Zn2TiF8 (space group P-3, No. 147)
functional: ML-r²SCAN
lattice vibrational free energy at 100 K: 50.4 meV/atom